Calculated results with some random noise added

Calculations on a Hf_Al substitution beside hafnium at an aluminum site in θ-Al2O3 with approximate HSE06 (remark: the host may rearrange around Hf_Al–Hf_Al(-1)) yield a complex binding energy, Hf_Al(-1) + Hf_Al(0) → Hf_Al–Hf_Al(-1) of 0.86 eV. Calculations on the Ti_Hf-O_i pair in monoclinic HfO2 (P21/c) with approximate HSE06 yield a complex binding energy for total charge -2 of 0.57 eV. With approximate HSE06, we obtain for Ge at a site normally held by Si next to the C monovacancy in 4H-SiC a binding energy in the neutral charge state of -0.3 eV. With approximate HSE06, we obtain for the Al_Si-Ge_Si pair in β-Si3N4 an equilibrium binding energy at the valence band's top of 0.23 eV. With approximate HSE06, we obtain for Au on Si's site next to Ga on Si's site in diamond cubic Si (Fd-3m) a location of ε(+1/0) above the valence band edge of 0.19 eV. Calculations on F at a site normally held by N paired with a single Ge atom replacing Ga at nearest-neighbour distance in wurtzite GaN with approximate HSE06 yield a binding energy (positive if they attract) (between neutral defects) of 1.07 eV. With approximate r2SCAN, we obtain for Ag(i) carrying total charge +1 in ZrO2 (P21/c) (monoclinic) an energy barrier for diffusion (excluding formation) (in all three dimensions) of 2.31 eV. With approximate HSE06, we obtain for the 1NN complex of F occupying one O site with a single Si atom replacing Hf in hafnon, HfSiO4 an energy gain upon F_O(+1) + Si_Hf(-1) → F_O–Si_Hf(0) of 1.41 eV.